Estimates from a network trained on simulations for possibly hypothetical materials.

Formula  Symmetry  Theory  abs. cross section per particle volume (small sphere in water, 400–700 nm) [μm²/μm³]
monoclinic Ca4Ta15In2Sb8  C2/m  ML-r²SCAN  12.9